# Approximate values from a learned model for known or invented materials

an ML model of a learned potential run on amorphous As46Ga10Te44 finished: density = 5.20 g/cm³
an ML model of a learned potential run on amorphous Si43Sr38Al19 oxynitride with 10% N finished: density = 3.40 g/cm³
an ML model of a learned potential run on amorphous Al70La16Si14 oxide finished: density = 3.52 g/cm³
an ML model of a learned potential run on amorphous Al60Mg32Si8 oxide finished: density = 2.82 g/cm³
an ML model of a learned potential run on amorphous Mg55Si35Ta5Al5 oxide finished: density = 3.13 g/cm³
an ML model of a learned potential run on a-As54Sb18Te11S17 (at.%) finished: density = 4.80 g/cm³
an ML model of a learned potential run on amorphous Si57Sc24La19 oxynitride with 35% N finished: density = 3.83 g/cm³
an ML model of a learned potential run on a-Si0.87Sc0.13O1.36N0.38 finished: density = 2.58 g/cm³
an ML model of a learned potential run on a-Ge6Si11Sb24Se59 (at.%) finished: density = 4.43 g/cm³
an ML model of a learned potential run on a-Mg0.8Ti0.2O0.84N0.24 finished: density = 3.26 g/cm³
an ML model of a learned potential run on a-Sc2O3–SiO2–MgO (25 mol% Sc2O3, 43.7 mol% SiO2, 31.2 mol% MgO) finished: density = 3.10 g/cm³
an ML model of a learned potential run on a-Ga47Ni22Te31 (at.%) finished: density = 4.96 g/cm³
an ML model of a learned potential run on amorphous As20Ge22S58 finished: density = 2.89 g/cm³
an ML model of a learned potential run on amorphous Sr49Ta38Si13 oxide finished: density = 5.50 g/cm³
an ML model of a learned potential run on a-SiO2–Sc2O3–TiO2 (79.3 mol% SiO2, 14.9 mol% Sc2O3, 5.7 mol% TiO2) finished: density = 2.52 g/cm³
an ML model of a learned potential run on amorphous Ti58Ta31Si11 oxide finished: density = 4.94 g/cm³
an ML model of a learned potential run on a-SiO2–MgO (87 mol% SiO2, 13 mol% MgO) finished: density = 2.25 g/cm³
an ML model of a learned potential run on a-Ge13As34Te53 (at.%) finished: density = 5.20 g/cm³
an ML model of a learned potential run on a-Nb12Ge23Sb3Te25S37 (at.%) finished: density = 4.12 g/cm³
an ML model of a learned potential run on a-Si0.51Sc0.37Sr0.12O1.19N0.34 finished: density = 3.28 g/cm³
an ML model of a learned potential run on a-Ti0.42Si0.36La0.22O1.19N0.46 finished: density = 4.35 g/cm³
an ML model of a learned potential run on a-Ge41As16Te29Se14 (at.%) finished: density = 5.03 g/cm³
an ML model of a learned potential run on amorphous Se42Al38Ti13La7 oxynitride with 6% N finished: density = 3.71 g/cm³
an ML model of a learned potential run on a-Ge18Sb11Te9S62 (at.%) finished: density = 3.24 g/cm³
an ML model of a learned potential run on a-SiO2–SrO (59 mol% SiO2, 41 mol% SrO) finished: density = 3.30 g/cm³
an ML model of a learned potential run on amorphous La47Al33Si20 oxide finished: density = 4.62 g/cm³
an ML model of a learned potential run on a-Ge34As7Se59 (at.%) finished: density = 4.28 g/cm³
an ML model of a learned potential run on amorphous As28Sb29Si13Te22S8 finished: density = 4.97 g/cm³
an ML model of a learned potential run on a-Si0.44Y0.31La0.25O1.55N0.12 finished: density = 4.48 g/cm³
an ML model of a learned potential run on amorphous Al62Sb20Mg18 oxide finished: density = 3.47 g/cm³
an ML model of a learned potential run on a-Al2O3–SiO2–MgO (32.5 mol% Al2O3, 54.3 mol% SiO2, 13.2 mol% MgO) finished: density = 2.57 g/cm³
an ML model of a learned potential run on amorphous Sb91Sr9 oxide finished: density = 4.42 g/cm³